{"compound": "PtPdOTe", "space_group": "P4/nmm", "method": "ML-r²SCAN", "predicted band gap with spin-orbit coupling [eV]": 0.00}
{"compound": "MgLa2SnO6", "space_group": "P1", "method": "ML-r2SCAN with spin–orbit coupling", "valence spin splitting coefficient α [eV Å]": 0.1028}
{"compound": "VCr3GaGeSeS9", "space_group": "I-42m", "method": "ML-r²SCAN", "distance to the next conduction band of its spin [eV]": 0.16}
{"compound": "P10Au8CdCl4N2", "space_group": "P2_1/c", "method": "ML-HSE", "predicted least direct gap [eV]": 1.71}
{"compound": "ScMg3Bi3 intermetallic", "space_group": "R-3", "method": "ML-r2SCAN with spin–orbit coupling", "conduction spin splitting [meV]": 0.0}
{"compound": "SrTh3N4", "space_group": "R-3m", "method": "ML-r²SCAN", "elastic constant (C13) [GPa]": 93}
{"compound": "SrLaZnIr2 intermetallic", "space_group": "Cm", "method": "ML-r²SCAN", "unscreened plasma energy of free electrons [eV]": 3.05}
{"compound": "Sr24RuIr7O48", "space_group": "P-1", "method": "ML-r²SCAN", "largest atomic moment [μB]": 1.37}